Calculated results with some random noise added

Formula, Symmetry, System, Method, Remark, Result
HfO2, Pca21, Si_Hf substitution, approximate HSE06, -, transition level for +1/0 relative to the VBM 0.66 eV
diamond cubic Si, Fd-3m, first-neighbour pair formed by the Au-on-Si substitution and Se substituting for Si, approximate HSE06, -, transition level above valence band (+2/+1) 0.46 eV
zinc-blende GaAs, F-43m, Ga replacing an As atom paired with a V_As vacancy, approximate HSE06, Ga_As–v_As(-3) can rearrange into a lower defect; Ga_As–v_As can rearrange into a lower defect; v_As can rearrange into a lower defect, pair binding energy at total charge -3 0.19 eV
cubic BAs, F-43m, Si on the As site beside C at an As site, approximate HSE06, -, binding energy evaluated at the valence band's top -0.6 eV
wurtzite AlN, -, 1NN complex of substitutional S on the N site with a single Mg atom replacing Al, approximate HSE06, -, ε(+1/0) − E_V 0.33 eV
cubic diamond (C), -, complex of magnesium replacing a carbon atom and magnesium in place of one carbon atom, approximate HSE06, Mg_C–Mg_C(+2) is lower with its parts further apart; Mg_C–Mg_C(+2) may not be converged; a lower state of Mg_C–Mg_C(+2) may be missing, location of ε(+2/-2) above the valence band edge 1.26 eV
"crystalline InGaZnO4, with Ga and Zn ordered in rows", -, Li on Zn's site next to Si on Ga's site, approximate HSE06, -, defect-pair binding energy for Li_Zn(-1) + Si_Ga(+1) → Li_Zn–Si_Ga(0) 1.06 eV
θ-Al2O3, -, F_O substitution paired with a Mg_Al substitution, approximate HSE06, -, E_C − ε(0/-2) 0.39 eV
bixbyite Sc2O3, -, interstitial In atom in charge state +1, approximate r2SCAN, -, migration energy (in all three dimensions) 1.49 eV
Ge, Fd-3m, "Zn migration by the interstitial mechanism, diamond-cubic, charge 0", approximate HSE06, "At the lowest form or the saddle a carrier is only weakly bound, and spreads over much of the supercell", migration energy (in all three dimensions) 0.92 eV
β-Ga2O3, -, "interstitial vanadium diffusion, +3 charge state, unpaired electrons: 2", approximate DFT (r2SCAN), "In r2SCAN a form with the displaced host atom further from the guest, or the host further rearranged, lies up to 0.2 eV below the lowest compact form", migration barrier along [0 0 1] 0.53 eV
BeO, -, "vacancy-assisted Ti on Be sites (with V_Be) in the 0 charge state, wurtzite", approximate r2SCAN, -, diffusion barrier (within the (0 0 1) plane) 1.68 eV
beta-Si3N4, -, substitutional O on the N site with H at an interstitial site as its nearest neighbour, approximate HSE06, the host may rearrange around O_N–H_i(0), "energy lowering upon pairing, O_N(+1) + H_i(-1) → O_N–H_i(0) 2.68 eV"
"Hf0.5Zr0.5O2 in hafnia's polar orthorhombic form, with Hf and Zr in alternate (001) planes", -, N substituting for O paired with Sc on the Hf site, approximate HSE06, -, charge-conserving binding energy for N_O(-1) + Sc_Hf(-1) → N_O–Sc_Hf(-2) -0.44 eV
wurtzite GaN, P63mc, "nearest-neighbor pair of an extra, interstitial lithium atom and cadmium substituting for gallium", approximate HSE06, -, binding energy evaluated at mid-gap 0.44 eV
monoclinic ZrO2, -, N replacing an O atom, approximate HSE06, -, ε(+4/+2) − E_V 1.46 eV
bixbyite In2O3, Ia-3, Mo-on-In substitution next to Ga occupying one In site, approximate HSE06, -, "+3/+2 level, VBM-referenced 1.07 eV"
rutile TiO2, -, complex of gallium replacing a titanium atom and gallium at a titanium site, approximate HSE06, sensitive to the host's soft mode; Ga_Ti–Ga_Ti can rearrange into a lower defect, energy released by the reaction Ga_Ti(-1) + Ga_Ti(-1) → Ga_Ti–Ga_Ti(-2) 0.02 eV
zinc-blende GaP, -, single P vacancy next to the S_P substitutional defect, approximate HSE06, S_P–v_P(-2) can rearrange into a lower defect; S_P–v_P can rearrange into a lower defect; v_P(-3) can rearrange into a lower defect; v_P can rearrange into a lower defect; a lower state of v_P(-3) may be missing, binding energy (positive if they attract) (S_P(+1) + v_P(-3) → S_P–v_P(-2)) 0.81 eV
bulk 2H-WSe2, -, Re_W-V_Se pair, approximate HSE06, the donor level of Re_W is probably too deep, defect-pair binding energy for Re_W(0) + v_Se(-1) → Re_W–v_Se(-1) 1.05 eV
A-La2O3, -, Si on La's site next to Si on La's site, approximate HSE06, -, binding energy of the pair in charge state +3 0.36 eV
ZnO, P63mc, "In(Zn) diffusing via V(Zn) in the -1 charge state, wurtzite", approximate HSE06, -, migration energy (within the (0 0 1) plane) 1.55 eV
zinc-blende CdTe, -, "vacancy-mediated Mg_Cd (V_Cd partner), q = -2", approximate HSE06, -, migration barrier (in all three dimensions) 1.44 eV
low quartz (SiO2), -, Mg on Si's site next to P on Si's site, approximate HSE06, the host may rearrange around Mg_Si(0), binding energy in the neutral charge state 5.83 eV
hafnon (HfSiO4), -, nitrogen on the oxygen site paired with yttrium replacing a hafnium atom, approximate HSE06, -, binding energy associated with N_O(-1) + Y_Hf(-1) → N_O–Y_Hf(-2) -0.54 eV
sinoite (Si2N2O), -, N vacancy beside a B_Si substitution, approximate HSE06, B_Si–v_N(+2) can rearrange into a lower defect; B_Si–v_N can rearrange into a lower defect; v_N can rearrange into a lower defect, binding energy of the complex formed via B_Si(+1) + v_N(+1) → B_Si–v_N(+2) 3.96 eV
bixbyite Y2O3, -, N on O's site next to a vacancy of Y, approximate HSE06, -, pair binding energy (N_O(+2) + v_Y(-1) → N_O–v_Y(+1)) 5.68 eV
"SiGe, ordered as zinc blende (the real alloy is random)", -, nearest-neighbor pair of a missing Ge atom and As in place of one Si atom, approximate HSE06, As_Si–v_Ge(0) can rearrange into a lower defect; v_Ge(-1) can rearrange into a lower defect, charge-conserving binding energy for As_Si(+1) + v_Ge(-1) → As_Si–v_Ge(0) 1.36 eV
Nb, Im-3m, "Ta migration by the vacancy mechanism, bcc, on Nb's site, paired with a vacancy of Nb", approximate r2SCAN, -, activation energy for migration (in all three dimensions) 0.36 eV
Y3Al5O12, -, "mobile interstitial Si in charge state +2, garnet", approximate HSE06, "1 of the search's elastic bands or relaxations gave no result, which could hide a lower path; In r2SCAN a form with the displaced host atom further from the guest, or the host further rearranged, lies up to 0.4 eV below the lowest compact form", kinetic barrier to long-range diffusion (in all three dimensions) 1.23 eV
4H-SiC, -, Mg on Si's site next to interstitial C, approximate HSE06, Mg_Si–C_i(+2) can rearrange into a lower defect; Mg_Si–C_i can rearrange into a lower defect, binding energy (positive if they attract) (Mg_Si(0) + C_i(+2) → Mg_Si–C_i(+2)) 2.82 eV
BN, -, "Pd_i [0], zinc-blende", approximate r2SCAN, -, energy barrier for diffusion (excluding formation) (in all three dimensions) 2.15 eV